itsiite (Ba<sub>2</sub>CaSi<sub>4</sub>B<sub>2</sub>O<sub>14</sub>) / ML-r2SCAN / formation enthalpy: -3.11 eV/atom
TcZr on amorphous Al2O3 / ML-r2SCAN (remark: a learned potential made the glass) / work of separation W<sub>sep</sub> without relaxation: 3.11 J/m2
SbOBr2 [Fddd], (010) surface / ML-r2SCAN+rVV10 / E<sub>vac</sub> − E<sub>VBM</sub>: 6.43 eV
Cu<sub>2</sub>Mn<sub>2</sub>Zn<sub>5</sub>GeS<sub>10</sub> [No. 2] / ML-r2SCAN+rVV10 / predicted bandgap energy: 1.15 eV